Neural-network predictions (not simulated directly)

Formula  Symmetry  Functional  Remark  top zone-centre optical mode [cm⁻¹]
tetragonal Zr$_{2}$H$_{2}$CaO$_{4}$  P4$_{3}$2$_{1}$2  ML-r2SCAN+rVV10  without LO-TO splitting  1651
TiAl2  Cmmm  ML-r2SCAN  without LO-TO splitting  381
trigonal CrPtTeO$_{6}$  P$\bar{3}$1c  ML-r2SCAN+U  without LO-TO splitting  703
orthorhombic Cu$_{3}$Sn  Fddd  ML-r2SCAN  without LO-TO splitting  215
monoclinic Ti$_{3}$VN$_{5}$  Cm  ML-r2SCAN  without LO-TO splitting  724
NiMoF6  R-3  ML-r2SCAN+U  without LO-TO splitting  633
monoclinic MgHgIr$_{2}$F$_{12}$  Cm  ML-r2SCAN  without LO-TO splitting  651
La2Ca2O5  C2/m  ML-r2SCAN  without LO-TO splitting  517
Y3VO5(OH)3  P21/m  ML-r2SCAN+U  without LO-TO splitting  3658
triclinic Mg$_{2}$ScWS$_{6}$  P1  ML-r2SCAN+U  without LO-TO splitting  409
cubic LaMo$_{2}$  Fd$\bar{3}$m  ML-r2SCAN  without LO-TO splitting  222
MnAsO2At  P21/m  ML-r2SCAN  without LO-TO splitting  655
MnH2LaSbO6  P21/c  ML-r2SCAN+U  without LO-TO splitting  3198
monoclinic LiLa$_{2}$NbS$_{6}$  P2$_{1}$/c  ML-HSE06  without LO-TO splitting  386
triclinic BaSr$_{3}$Nb$_{4}$O$_{14}$  P1  ML-r2SCAN  without LO-TO splitting  886
tetragonal Sc$_{3}$Cu$_{2}$  P4/mbm  ML-r2SCAN  without LO-TO splitting  241
ScTi12InAs8N8  C222  ML-r2SCAN  without LO-TO splitting  658
Cu6Ge4Si6P12S  I-43m  ML-r2SCAN+rVV10  without LO-TO splitting  497
rhombohedral Cs$_{9}$Tl$_{3}$PbF$_{20}$  R$\bar{3}$  ML-r2SCAN  without LO-TO splitting  449
monoclinic NaLi$_{3}$CdIr$_{2}$O$_{8}$  P2$_{1}$  ML-r2SCAN  without LO-TO splitting  706
Cs4B9S9  P-1  ML-r2SCAN  without LO-TO splitting  1114
CuNbV3  P21/c  ML-r2SCAN  without LO-TO splitting  320
tetragonal AgCdAlSe$_{3}$  I$\bar{4}$2d  ML-r2SCAN  without LO-TO splitting  373
monoclinic Hf$_{2}$ThPb$_{6}$O$_{12}$  P2$_{1}$/c  ML-r2SCAN+U  without LO-TO splitting  708